Surrogate-model predictions

Pt3Te4(0001)/IrO2(101)
functional: surrogate r2SCAN+rVV10
W_sep: 0.84 J m⁻²

In(001)/HfSe2(0001)
functional: surrogate r2SCAN+rVV10
remark: this method failed a lab check: work of separation
W_sep: 0.41 J m⁻²

Y5Si3(10-10)/TiTc(110)
functional: surrogate r2SCAN+rVV10
W_sep: 3.62 J m⁻²

cubic TaN(100)/Cd(0001)
functional: surrogate r2SCAN+rVV10
W_sep: 1.16 J m⁻²

Cu(111) coating on cubic perovskite-type KMgF3(110)
functional: surrogate r2SCAN+rVV10
remark: this method failed a lab check: a work of adhesion's change between two substrates
W_sep: 0.49 J m⁻²

Ca(111) coating on zircon-type YVO4(110)
functional: surrogate r2SCAN+rVV10
remark: this method failed a lab check: a work of adhesion's change between two substrates
W_sep: 1.36 J m⁻²

Sb(01-15)/CaMoO4(112)
functional: surrogate r2SCAN+rVV10
remark: this method failed a lab check: work of separation
W_sep: 0.33 J m⁻²

FeNi(101)/Bi2O2Se(101)
functional: surrogate r2SCAN+rVV10
remark: this method failed a lab check: work of separation
W_sep: 1.47 J m⁻²

Ti3SiC2(0001)/ZrS2(0001)
functional: surrogate r2SCAN+rVV10
remark: this method failed a lab check: work of separation
W_sep: 2.74 J m⁻²

HfMo2(111)/NbSe2(0001)
functional: surrogate r2SCAN+rVV10
W_sep: 2.74 J m⁻²

P-6m2 NbN(10-10) on Fd-3m ZrW2(100)
functional: surrogate r2SCAN+rVV10
W_sep: 3.68 J m⁻²

Pm-3m YAg(110) on I4/mmm In(110)
functional: surrogate r2SCAN+rVV10
W_sep: 1.93 J m⁻²

Mg2Sn(110)/RbSmSe2(10-14)
functional: surrogate r2SCAN+rVV10
W_sep: 0.68 J m⁻²

C2/m Ta2Te3(20-1) on I4/mmm Na2HgO2(001)
functional: surrogate r2SCAN+rVV10
remark: this method failed a lab check: work of separation
W_sep: 0.26 J m⁻²

Fe4N(111)/Ti2AlC(0001)
functional: surrogate r2SCAN+rVV10
W_sep: 5.25 J m⁻²

Ti3AlC(111)/V(110)
functional: surrogate r2SCAN+rVV10
W_sep: 5.31 J m⁻²